Estimated by a model fitted to DFT

ML-estimated HSE06 gives B on Si's site next to interstitial C in hafnon, HfSiO4 (remark: shallow levels aren't counted) a position of the +1/0 level above the VBM of 3.83 eV. ML-estimated r2SCAN predicts that mobile interstitial Mo in the +2 charge state in Ge (diamond-cubic) has an energy barrier for diffusion (excluding formation) of 1.02 eV. ML-HSE06 gives Fe on C's site next to interstitial Li in 4H-SiC a binding energy with pair and constituents neutral of 2.49 eV. ML-HSE06 gives the first-neighbour pair formed by Be substituting for Si and the Cd-on-Si substitution in low quartz (SiO2) (remark: shallow levels aren't counted) a -2/-3 ionization level above the VBM of 4.52 eV. estimated HSE06 gives B on Mg's site next to Ba on Mg's site in B1 MgO a charge-conserving binding energy for B_Mg(+1) + Ba_Mg(0) → B_Mg–Ba_Mg(+1) of 0.83 eV. ML-HSE06 gives the nearest-neighbour pair of substitutional Zn on the Si site and a single B atom replacing Si in orthorhombic Si2N2O (remark: shallow levels aren't counted) a transition level above valence band (+1/0) of 0.32 eV. ML-predicted HSE06 predicts that an In_Ga substitution paired with a Be_i interstitial in β-Ga2O3 (remark: shallow levels aren't counted) has a +2/0 level below the conduction band minimum of 0.19 eV. ML-HSE06 predicts that a N atom occupying an O site next to Sc at a Hf site in polar orthorhombic HfO2 (remark: shallow levels aren't counted) has a -1/-2 transition level relative to the CBM (downward) of 3.84 eV.